Surrogate-model predictions

At the surrogate HSE06 level, a Ca_Hf substitution paired with substitutional Y on the Hf sublattice in polar orthorhombic HfO2 shows a binding energy (positive if they attract) (Fermi level at the conduction band's bottom) of -0.3 eV.
At the surrogate HSE06 level, Cu on Ge's site next to interstitial H in diamond-cubic Ge (Fd-3m) shows a binding energy of the -2 complex of 1.21 eV.
According to ML-estimated HSE06, Ge occupying one Si site next to substitutional Ba on the Si site in 4H-SiC (P63mc) has a reaction energy gain for Ba_Si(0) + Ge_Si(0) → Ba_Si–Ge_Si(0) of 0.09 eV.
According to ML-HSE06, the Ba_Al-Zn_Al complex in α-Al2O3 has a fixed-charge binding energy (q = -1) of 0.5 eV.
According to ML-predicted HSE06, the nearest-neighbour configuration of a single Y atom replacing Al and S substituting for N in w-AlN has a Fermi-level-dependent binding energy at the valence band's top of -0.2 eV.
According to ML-predicted HSE06, the nearest-neighbour pair of a single W atom replacing Zr and Sr at a site normally held by Zr in monoclinic ZrO2 (P21/c) has an association energy for Sr_Zr(-2) + W_Zr(+1) → Sr_Zr–W_Zr(-1) of 0.65 eV.
At the estimated HSE06 level, a Na atom at an interstitial site beside N substituting for Si in diamond cubic Si (Fd-3m) shows a binding energy with pair and constituents neutral of 1.38 eV.
At the ML-predicted HSE06 level, Fe on Ga's site next to interstitial K in wurtzite GaN (P63mc) shows a binding energy (positive if they attract) (between neutral defects) of 1.25 eV.
According to surrogate HSE06, a vacant In site beside Nb at an In site in bixbyite In2O3 (Ia-3) has a binding energy (positive if they attract) (Nb_In(+2) + v_In(0) → Nb_In–v_In(+2)) of 0.97 eV.
At the ML-predicted HSE06 level, one Lu atom in place of a host Si atom paired with an empty N lattice site at nearest-neighbour distance in β-Si3N4 shows a binding energy (positive if they attract) (Lu_Si(-1) + v_N(-2) → Lu_Si–v_N(-3)) of 0.6 eV.